Machine-learning estimates, not calculations

compound & method & remark & interfacial work of separation [J m-2] \\
\hline
Ti (0001) on Bi2O2S (021) & ML-predicted r2SCAN+rVV10 & this method failed a lab check: work of separation & 3.9 \\
Mo3Te4 (10-11) on Tc (10-11) & ML-predicted r2SCAN+rVV10 & - & 2.4 \\
Ni (111) on top of scheelite-structured LiYF4 (112) & ML-predicted r2SCAN+rVV10 & this method failed a lab check: a work of adhesion's change between two substrates & 0.6 \\
LaCu2 (10-11) on PbSe (100) & ML-predicted r2SCAN+rVV10 & this method failed a lab check: work of separation & 1.4 \\
BaSe3 (100) on InGaZnO4 (11-20) & ML-predicted r2SCAN+rVV10 & - & 0.8 \\
TiO (001) on RbTmS2 (10-14) & ML-predicted r2SCAN+rVV10 & this method failed a lab check: work of separation & 1.6 \\
Pm-3m SrTiO3(100) on F-43m GaSb(100) & ML-predicted r2SCAN+rVV10 & - & 0.9 \\
Cu3Au (111) on Ca (111) & ML-predicted r2SCAN+rVV10 & - & 2.3 \\
Ir (100) on Pt (111) & ML-predicted r2SCAN+rVV10 & - & 5 \\
Pm-3m LiTl(100) on P63/mmc PdTe(10-11) & ML-predicted r2SCAN+rVV10 & - & 1.6 \\
I41/amd HfSiO4(110) on R-3m BaSiF6(11-20) & ML-predicted r2SCAN+rVV10 & - & 0.4 \\
R-3m As(0001) on Fm-3m NbC(100) & ML-predicted r2SCAN+rVV10 & - & 0.9 \\
Cu3VS4 (110) on Na2PtO2 (011) & ML-predicted r2SCAN+rVV10 & - & 0.9 \\
R-3m RbDyS2(0001) on R-3m CaCN2(01-12) & ML-predicted r2SCAN+rVV10 & - & 0.2 \\
FeNi3 (110) on WC (10-10) & ML-predicted r2SCAN+rVV10 & - & 4.4 \\
SrO (100) on Sb2Te2Se (0001) & ML-predicted r2SCAN+rVV10 & - & 0.4 \\
Sn (101) on Pd2B (101) & ML-predicted r2SCAN+rVV10 & - & 2.2 \\
Pm-3n V3Sb(111) on I4/mcm BaTe2(101) & ML-predicted r2SCAN+rVV10 & this method failed a lab check: work of separation & 3 \\
MnPd (001) on Al5C3N (0001) & ML-predicted r2SCAN+rVV10 & this method failed a lab check: work of separation & 1.8 \\
Cmcm TiSi2(010) on Fm-3m ScS(100) & ML-predicted r2SCAN+rVV10 & - & 2.8 \\
Hf5Si3 (10-10) on CaTiO3 (100) & ML-predicted r2SCAN+rVV10 & this method failed a lab check: work of separation & 2.7 \\
Pm-3m ScRh3(100) on I4/mmm MoSi2(110) & ML-predicted r2SCAN+rVV10 & - & 4.9 \\
I4/mmm NbGa3(101) on Fd-3m C(110) & ML-predicted r2SCAN+rVV10 & this method failed a lab check: work of separation & 4.1 \\
AlTi4N3 (0001) on SbI3 (0001) & ML-predicted r2SCAN+rVV10 & this method failed a lab check: work of separation & 1.8 \\